Rough figures, taken from calculations and perturbed at random

With approximate r2SCAN, we obtain for interstitial nickel diffusion in cuprite red copper oxide (+1 charge state, unpaired electrons: 1) an energy barrier for three-dimensional migration of 0.06 eV.

Calculations on interstitial lithium diffusion in zinc-blende ZnS (+1 charge state) with approximate r2SCAN yield an energy barrier for three-dimensional migration of 0.55 eV.

Calculations on a hydrogen–vacancy defect pair (H_i–Va_Be) in wurtzite beryllium monoxide (space group P63mc) with approximate HSE06 yield a binding energy for (Va_Be-H_i)′′′ formed from Va_Be′′ + H_i′ (isolated defects minus complex) of -1.01 eV.

Calculations on a titanium dopant on a hafnium site in hafnium zirconate (HfZrO4) (space group Pc) (ordered alloy) with approximate HSE06 (remark: the host may rearrange around Ti_Hf(+2)) yield a (2+/+) CTL above the VBM of -0.01 eV.

With approximate HSE06, we obtain for O on C's site next to a vacancy of Si in 3C-SiC (space group F-43m) a (+/0) CTL above the VBM of 1.57 eV.

With approximate HSE06, we obtain for diffusion of oxygen-site carbon via oxygen vacancies in θ-aluminum(III) oxide (-2 charge state) (remark: At the highest saddle the closed shell isn't the lowest electronic state) an energy barrier for migration along [0 1 0] of 3.83 eV.

With approximate HSE06, we obtain for Sc on Hf's site next to Sr on Hf's site in monoclinic HfO2 (space group P21/c) (remark: the host may rearrange around Sc_Hf–Sr_Hf(0); the host may rearrange around Sr_Hf(0)) a binding energy for neutral pair from neutral constituents (isolated defects minus complex) of 1.33 eV.

With approximate HSE06, we obtain for interstitial ruthenium diffusion in tetragonal strontium titanium trioxide (+4 charge state, unpaired electrons: 2) (remark: The search reached its limit of time before it had tried every likely hop, so a lower path is likelier than usual; The test that the top is a first-order saddle didn't settle) an energy barrier for three-dimensional migration of 0.48 eV.

With approximate HSE06, we obtain for Ca on Ga's site next to interstitial F in wurtzite GaN (space group P63mc) (remark: Ca_Ga–F_i(+1) can rearrange into a lower defect; Ca_Ga–F_i(0) can rearrange into a lower defect; Ca_Ga–F_i can rearrange into a lower defect) a (+/0) CTL above the VBM of 0.13 eV.

With approximate HSE06, we obtain for an arsenic–arsenic defect pair (As_B–As_B) in c-boron monoarsenide a (2+/+) CTL above the VBM of 0.64 eV.

Calculations on a sulfur–silver defect pair (S_O–Ag_Zn) in zinc monoxide (ZnO) with approximate HSE06 (remark: Ag_Zn–S_O(+5) can rearrange into a lower defect; Ag_Zn–S_O(+5) has rearranged away from the named sites; the host may rearrange around Ag_Zn–S_O(+5); Ag_Zn–S_O(+5) may not be converged; the host may rearrange around S_O(+2)) yield a binding energy for (Ag_Zn-S_O)^••••• formed from Ag_Zn^• + S_O^•• + 2 h⁺ (isolated defects minus complex) of 3.89 eV.

With approximate HSE06, we obtain for an yttrium–potassium defect pair (Y_Sn–K_Sn) in α-tin(II) oxide a binding energy for Fermi energy at the conduction band edge (isolated defects minus complex) of 0 eV.